# Learned estimates of DFT results for possibly hypothetical materials (not first-principles results)

interface between Ca(001) and ThO₂(110) (fluorite structure) by ML-r2SCAN+rVV10 with HSE06 band edges -> n-type Schottky barrier 1.38 eV
Bi4O4I3Cl (space group Amm2) by ML-r2SCAN+U -> shear modulus μ 18.8 GPa
Pm-3m NiAl(111) on Pbcn BiVO4(001) by ML-r2SCAN+rVV10 with HSE06 band edges (remark: this method failed a lab check) -> n-type Schottky barrier 0.36 eV
film of orthorhombic IrGe(011) on tetragonal MgF₂(100) by ML-r2SCAN+rVV10 (remark: this method failed a lab check) -> work of interfacial separation 0.31 J m-2
amorphous Si₀.₆₄Mg₀.₂₄Ta₀.₁₂O₀.₉₉N₀.₅₆ by an ML model of a learned potential -> density 3.56 g/cc
Pd3SnO8 (space group P-62c) by ML-HSE06 -> predicted energy gap 2.54 eV
CsTaSe3 (space group Cmc21) by ML-r²SCAN -> predicted energy gap 0.23 eV
Pnma ZrGe(110) on F-43m AlP(110) by ML-r2SCAN+rVV10 (remark: this method failed a lab check) -> work of interfacial separation 1.49 J m-2
ThSn₂Ge₃P₂I₂(001) surface (space group Ama2, #40) by ML-r²SCAN -> ionization potential (IP) 4.94 eV
tetragonal Ga₂AsP(001) [zincblende (100)] with a cubic YB₁₂(110) overlayer by ML-r2SCAN+rVV10 with HSE06 band edges (remark: this method failed a lab check) -> n-type Schottky barrier 0.98 eV
ZrH6Cl8O5 (space group R3m) by ML-r2SCAN+rVV10 -> predicted energy gap 3.35 eV
ZnMnP₂O₇ (space group P1̄, #2) by ML-r2SCAN+U -> effective hole mass 17.3 m₀
K0.5Ag0.5Nb0.75Sb0.25O3/CaSnO3 on Sr0.5Pb0.5TiO3(001) by an ML model of a dielectric-dependent hybrid with spin–orbit coupling (remark: this method failed a lab check) -> VBO (K₀.₅Ag₀.₅Nb₀.₇₅Sb₀.₂₅O₃ − CaSnO₃) 0.93 eV
Ga₀.₅₆₂₅In₀.₄₃₇₅As–AlP heterointerface grown on Al₀.₅₆₂₅Ga₀.₄₃₇₅As(110) by ML-HSE06 with spin–orbit coupling (remark: this method failed a lab check) -> CBO (AlP − In₀.₄₃₇₅Ga₀.₅₆₂₅As) 0.10 eV
Y₄CoSn(100) surface (space group C2/c, #15) by ML-r²SCAN -> electron work function 2.89 eV
amorphous ZrO₂-HfO₂-SiO₂ (36 mol% HfO₂ and 12 mol% SiO₂, balance ZrO₂) by ML-r²SCAN (remark: a learned potential made the glass) -> static k value 19.2
CsK₂Tl₃In₉Au₃ (space group C2/m, #12) by ML-r²SCAN -> plasma energy 3.26 eV
Hf3Sb on amorphous HfO2 with 7 O/nm² between them by ML-r²SCAN (remark: a learned potential made the glass) -> unrelaxed work of adhesion 3.45 J m-2
GdCuO₂ (space group P2₁/m, #11) by ML-HSE06 -> ΔH_f -2.41 eV atom⁻¹
Pb(111) on MgO(001) (rock salt structure) by ML-r2SCAN+rVV10 (remark: this method failed a lab check) -> work of separation (WoS) 0.42 J m-2
Sn₂SeI₂ (space group R3̄m, #166), Yᵢ by an ML model of the study of a defect (r2SCAN+rVV10, against HSE06's band edges) (remark: further charges may be stable) -> E_form (mid-gap Fermi level, growth conditions favoring the defect) 1.89 eV
Ba₈GaN₂ (space group C2/m, #12) by ML-r2SCAN+rVV10 -> ΔH_f -0.38 eV atom⁻¹
La₈RuTa₇O₃₁N(011) surface (space group P1, #1) by ML-r²SCAN -> γ_surf 1.07 J m-2
InTiGeO₄(AsO₄) (space group P3₁, #144), V_O⁰, O-rich by ML-HSE06 -> defect formation enthalpy ΔH_f 2.09 eV
YScO₃–BaSn₀.₅Zr₀.₅O₃ heterointerface grown on NdScO₃(001) by an ML model of a dielectric-dependent hybrid with spin–orbit coupling (remark: this method failed a lab check) -> VBO (YScO₃ − BaZr₀.₅Sn₀.₅O₃) 0.65 eV
crystalline MoZnN₂ on an a-ZrO₂ substrate, interfacial oxygen 4.5 nm⁻² by ML-r²SCAN (remark: a learned potential made the glass) -> unrelaxed work of adhesion 3.99 J m-2
TiSiTe₃ (2L) by ML-r2SCAN+rVV10 (remark: this method failed a lab check) -> interlayer separation energy 0.302 J m-2
TiV₂O₇(100) surface (space group Pa3̄, #205) by ML-r²SCAN -> ionization potential (IP) 8.78 eV
Os(0001) on NaF(110) (rock salt structure) by ML-r2SCAN+rVV10 (remark: this method failed a lab check) -> work of separation (WoS) 0.60 J m-2
Lu4Ti6Ga2Ba5 (space group C2/m), (010) surface by ML-PBEsol -> electron work function 2.54 eV
orthorhombic LaGaO₃(100) on cubic InP(100) by ML-r2SCAN+rVV10 with HSE06 band edges -> VBO (LaGaO₃ − InP) -2.78 eV
BaNi2GeSeS3 (space group P1) by ML-r²SCAN -> ε_∞ 8.9